Estimated by a model fitted to DFT

estimated HSE06 gives the (Sn_Hf–C_Hf) defect complex in monoclinic HfO2 [P2_1/c, #14] a pairing energy (positive = bound) for (C_Hf–Sn_Hf)^{•••} from C_Hf^{•••} + Sn_Hf^{×} of 0.47 eV.
ML-estimated HSE06 gives silicon-vacancy-assisted migration of silicon-site ruthenium in SiC [F-43m, #216] (3C, 1- charge state) a migration barrier of 4.2 eV.
estimated HSE06 predicts that the (Fe_Al–C_O) defect complex in α-Al2O3 [R-3c, #167] has a pairing energy (positive = bound) for (C_O–Fe_Al)^{•••} from C_O^{•••} + Fe_Al^{×} of 1.52 eV.
ML-predicted HSE06 predicts that the (Y_Zr–Na_Zr) defect complex in monoclinic ZrO2 [P2_1/c, #14] has a pairing energy (positive = bound) for E_F at the CBM of -0.46 eV.